{"formula": "YMg3Co8B24", "sg": "Cc", "xc": "ML-DFT (r2SCAN)", "bulk modulus K [GPa]": 230}
{"formula": "RuNb", "sg": "Pm-3m", "xc": "ML-r2SCAN+rVV10", "G-modulus [GPa]": 52}
{"formula": "amorphous Ge28As6Se48Te18", "xc": "ML-DFT (r2SCAN)", "remark": "a learned potential made the glass", "total dielectric constant (electronic + ionic)": 11.8}
{"formula": "LuBiV2O8", "sg": "I-4m2", "xc": "ML-DFT (r2SCAN)", "m_h [m0]": 1.63}
{"formula": "Sr2Ca2As2O(110) slab", "sg": "I4/mmm", "xc": "ML-r2SCAN+rVV10", "valence band maximum below the vacuum level [eV]": 2.57}
{"formula": "In0.5Al0.4375Ga0.0625P/Si0.75Ge0.25 heterojunction on Ge(110)", "xc": "ML-HSE06 + SOC", "remark": "this method failed a lab check", "valence band offset of In0.5Al0.4375Ga0.0625P with respect to Si0.75Ge0.25 [eV]": -0.74}
{"formula": "SnTi3O7", "sg": "Cm", "xc": "ML-hybrid DFT (HSE06)", "remark": "without LO-TO splitting", "highest optical phonon frequency at Γ [cm-1]": 840}
{"formula": "In2TiS5(100) slab", "sg": "P-1", "xc": "ML-r2SCAN+rVV10", "surface energy per unit area [J m-2]": 0.42}
{"formula": "In61Y39 metallic glass", "xc": "ML-DFT (r2SCAN)", "remark": "a learned potential made the glass", "density ρ [g/cm^3]": 6.06}
{"formula": "Cu2CdSiTe4", "sg": "Cm", "case": "temperature: 300", "xc": "ML-r2SCAN+rVV10", "isotope-pure κ_ph at room temperature, averaged over directions (BTE, r2SCAN) [W/m·K]": 4.0}
{"formula": "amorphous Si51Sr35Fe14 oxide", "xc": "ML-r2SCAN+rVV10", "remark": "a learned potential made the glass", "Young's modulus of elasticity [GPa]": 64}
{"formula": "a-Zr81S14Sb5", "xc": "ML-r2SCAN+rVV10", "remark": "a learned potential made the glass", "density ρ [g/cm^3]": 6.36}
{"formula": "Eu3SmPd2Sn2O14", "sg": "C2/m", "case": "Vac_O⁰ center, in the oxygen-rich limit", "xc": "ML-DFT (r2SCAN)", "formation energy E_f [eV]": 1.92}
{"formula": "LaRu2Ga5", "sg": "Immm", "xc": "ML-DFT (r2SCAN)", "ΔH_f [eV atom⁻¹]": -0.47}
{"formula": "film of CoPt (101) on SrTiN2 (001)", "xc": "ML-r2SCAN+rVV10", "remark": "this method failed a lab check", "separation work [J m-2]": 1.42}
{"formula": "M'-gadolinium orthotantalate(010) slab", "xc": "ML-RPBE", "ΔE_ads(OH) at the RPBE level [eV]": 2.05}
{"formula": "arsenic monoselenide (As4Se4)", "sg": "P21/c", "case": "Vac_Se⁰ center, in the selenium-rich limit", "xc": "ML-r2SCAN+rVV10", "formation energy E_f [eV]": 1.10}
{"formula": "bilayer LuOBr", "xc": "ML-r2SCAN+rVV10", "remark": "this method failed a lab check", "interfacial work of separation [J m-2]": 0.272}
{"formula": "CaLaCuSeS2", "sg": "Cmcm", "xc": "ML-r2SCAN and r2SCAN+rVV10", "ε_∞": 6.18}
{"formula": "P21/c As2Se3(010) on P63mc CdSe(10-10)", "xc": "ML-r2SCAN+rVV10 with HSE06 band edges", "valence band offset of As2Se3 with respect to CdSe [eV]": 0.11}
{"formula": "MgHfAs2(10-17) slab", "sg": "R-3m", "xc": "ML-DFT (r2SCAN)", "surface energy per unit area [J m-2]": 0.83}
{"formula": "Ti3AlC2", "sg": "P63/mmc", "xc": "ML-DFT (r2SCAN)", "direction-averaged coefficient of linear thermal expansion (CLTE) at room temperature [ppm/K]": 6.6}
{"formula": "a-La0.39Si0.37Ti0.24O0.96N0.56", "xc": "ML-DFT (r2SCAN)", "remark": "a learned potential made the glass", "energy of formation (E_form) [eV atom⁻¹]": -2.57}
{"formula": "Au2GeS3", "sg": "Cmc21", "xc": "ML-r2SCAN+rVV10", "conduction-band effective mass [m0]": 0.49}
{"formula": "CaMg3Pd2", "sg": "P6/mmm", "xc": "ML-DFT (r2SCAN)", "ΔH_f [eV atom⁻¹]": -0.52}
{"formula": "Mg2InMoO6(10-1) slab", "sg": "C2", "xc": "ML-DFT (r2SCAN)", "valence band maximum below the vacuum level [eV]": 4.68}
{"formula": "amorphous In65Ga23Ge12 oxide", "xc": "ML-r2SCAN+rVV10", "remark": "a learned potential made the glass", "density ρ [g/cm^3]": 6.27}
{"formula": "Tl2MgNp3O12", "sg": "P-1", "xc": "ML-r2SCAN+U+rVV10", "G-modulus [GPa]": 26.0}
{"formula": "Ca3(TaO4)2", "sg": "C2/m", "xc": "ML-hybrid DFT (HSE06)", "predicted band-gap energy [eV]": 5.99}
{"formula": "WAg2", "sg": "Immm", "case": "silver–tungsten anti-site defect pair, charge: 0", "xc": "ML-DFT (r2SCAN)", "formation energy of a close antisite pair [eV]": 1.62}
{"formula": "Ca4Ti3Ge3O16", "sg": "Cc", "xc": "ML-DFT (r2SCAN)", "isotope-pure κ_ph at room temperature, averaged over directions (BTE, r2SCAN) [W/m·K]": 2.04}
{"formula": "BaHg2Te3", "sg": "Immm", "xc": "ML-hybrid DFT (HSE06)", "predicted band-gap energy [eV]": 0.14}